Values estimated by a neural network for real and hypothetical materials (not first-principles results)

## RhHfAl6 (P4/mmm)
ML-r2SCAN meta-GGA results
reflectance (λ = 550 nm): 55.2 %

## gold vanadium phosphide (AuV$_{2}$P$_{2}$) (I4/mmm)
ML-r2SCAN meta-GGA results
reflectance (λ = 550 nm): 49.7 %